# Approximate values from a learned model for materials that may not exist (not first-principles results)

Ba2CaRh (Cmcm) by ML-r2SCAN+rVV10 → E$_{coh}$ 3.32 eV atom⁻¹
Cu$_{4}$O$_{2}$Si$_{4}$Y$_{3}$ (I4/mmm) by ML-r2SCAN → E$_{coh}$ 5.29 eV atom⁻¹
Ga$_{3}$In$_{2}$Ni$_{17}$Zn$_{3}$ (C2/m) by ML-r2SCAN → E$_{coh}$ 4.03 eV atom⁻¹
Hf2Si2SbAs (No. 99) by ML-r2SCAN → E$_{coh}$ 5.23 eV atom⁻¹
Ni$_{15}$Pd$_{2}$Sc$_{3}$V$_{10}$ (P1) by ML-r2SCAN → E$_{coh}$ 4.84 eV atom⁻¹
CNb$_{3}$Pd$_{2}$ (P4$_{1}$32) by ML-r2SCAN → E$_{coh}$ 6.34 eV atom⁻¹
B$_{31}$FeH$_{8}$N$_{35}$Na (C2) by ML-r2SCAN+rVV10 → E$_{coh}$ 6.28 eV atom⁻¹
GeK$_{2}$Pd$_{2}$Pt$_{8}$Zr (R$\bar{3}$m) by ML-r2SCAN+rVV10 → E$_{coh}$ 5.46 eV atom⁻¹